- Ir(111)/monolayer phosphorene: ML-r²SCAN+rVV10 with HSE06 band edges (remark: this method failed a lab check) Schottky barrier Φn 0.39 eV
- monolayer PbI2 on PtTe: ML-r²SCAN+rVV10 with HSE06 band edges (remark: this method failed a lab check) Schottky barrier Φn 0.56 eV
- Ir(110)/monolayer α-In2Se3 (tetrahedral In down): ML-r²SCAN+rVV10 with HSE06 band edges (remark: this method failed a lab check) Schottky barrier Φn 0.11 eV
- RhTe2/monolayer phosphorene: ML-r²SCAN+rVV10 with HSE06 band edges (remark: this method failed a lab check) Schottky barrier Φn 1.08 eV
- Sc(0001)/monolayer phosphorene: ML-r²SCAN+rVV10 with HSE06 band edges (remark: this method failed a lab check) Schottky barrier Φn 0.79 eV
- Mg(10-10)/monolayer SnS: ML-r²SCAN+rVV10 with HSE06 band edges (remark: this method failed a lab check) Schottky barrier Φn 0.55 eV
- monolayer WSSe (S side down) on Ir(111): ML-r²SCAN+rVV10 with HSE06 band edges (remark: this method failed a lab check) Schottky barrier Φn 0.75 eV
- Co(0001)/monolayer PbI2: ML-r²SCAN+rVV10 with HSE06 band edges (remark: this method failed a lab check) Schottky barrier Φn -0.04 eV
- Pt(110)/monolayer GaS: ML-r²SCAN+rVV10 with HSE06 band edges (remark: this method failed a lab check) Schottky barrier Φn 1.03 eV
- NiTe2/monolayer GaTe: ML-r²SCAN+rVV10 with HSE06 band edges (remark: this method failed a lab check) Schottky barrier Φn 0.92 eV
- monolayer InSe on TiSe2: ML-r²SCAN+rVV10 with HSE06 band edges (remark: this method failed a lab check) Schottky barrier Φn 1.34 eV
- monolayer InSe on Ir(110): ML-r²SCAN+rVV10 with HSE06 band edges (remark: this method failed a lab check) Schottky barrier Φn 0.70 eV
- Sb(01-12)/monolayer GaTe: ML-r²SCAN+rVV10 with HSE06 band edges (remark: this method failed a lab check) Schottky barrier Φn 0.65 eV
- monolayer GaSe on Nb2CS2: ML-r²SCAN+rVV10 with HSE06 band edges (remark: this method failed a lab check) Schottky barrier Φn 2.23 eV
- RhTe2/monolayer MoSSe (Se side down): ML-r²SCAN+rVV10 with HSE06 band edges (remark: this method failed a lab check) Schottky barrier Φn 1.19 eV
- Sn(101)/monolayer PtTe2: ML-r²SCAN+rVV10 with HSE06 band edges (remark: this method failed a lab check) Schottky barrier Φn 0.70 eV
- monolayer WSi2N4 on MoSi2(110): ML-r²SCAN+rVV10 with HSE06 band edges (remark: this method failed a lab check) Schottky barrier Φn 0.83 eV
- monolayer GaSe on Mo(110): ML-r²SCAN+rVV10 with HSE06 band edges (remark: this method failed a lab check) Schottky barrier Φn 0.95 eV
- monolayer HfSe2 on Pd(100): ML-r²SCAN+rVV10 with HSE06 band edges (remark: this method failed a lab check) Schottky barrier Φn 0.39 eV
- HfN(100)/monolayer MoSSe (S side down): ML-r²SCAN+rVV10 with HSE06 band edges (remark: this method failed a lab check) Schottky barrier Φn 0.36 eV
- HfSiS/monolayer SnS: ML-r²SCAN+rVV10 with HSE06 band edges (remark: this method failed a lab check) Schottky barrier Φn 1.60 eV
- MoSi2(110)/monolayer MoSSe (Se side down): ML-r²SCAN+rVV10 with HSE06 band edges (remark: this method failed a lab check) Schottky barrier Φn 0.65 eV
- monolayer MoSSe (S side down) on Nb(100): ML-r²SCAN+rVV10 with HSE06 band edges (remark: this method failed a lab check) Schottky barrier Φn 0.85 eV
- VN(100)/monolayer MoS2: ML-r²SCAN+rVV10 with HSE06 band edges (remark: this method failed a lab check) Schottky barrier Φn 0.22 eV
- CoSi2(111)/monolayer PtSe2: ML-r²SCAN+rVV10 with HSE06 band edges (remark: this method failed a lab check) Schottky barrier Φn 0.89 eV
- monolayer BiOBr on VTe2: ML-r²SCAN+rVV10 with HSE06 band edges (remark: this method failed a lab check) Schottky barrier Φn -0.01 eV
- Zr(0001)/monolayer WSi2N4: ML-r²SCAN+rVV10 with HSE06 band edges (remark: this method failed a lab check) Schottky barrier Φn 0.41 eV
- Cr(100)/monolayer MoS2: ML-r²SCAN+rVV10 with HSE06 band edges (remark: this method failed a lab check) Schottky barrier Φn 0.99 eV
- Ag(110)/monolayer GeSe: ML-r²SCAN+rVV10 with HSE06 band edges (remark: this method failed a lab check) Schottky barrier Φn 0.74 eV
- PdTe2/monolayer WSSe (Se side down): ML-r²SCAN+rVV10 with HSE06 band edges (remark: this method failed a lab check) Schottky barrier Φn 1.37 eV
- Au(110)/monolayer WSi2N4: ML-r²SCAN+rVV10 with HSE06 band edges (remark: this method failed a lab check) Schottky barrier Φn 1.26 eV
- PdTe2/monolayer ZrNCl: ML-r²SCAN+rVV10 with HSE06 band edges (remark: this method failed a lab check) Schottky barrier Φn 0.28 eV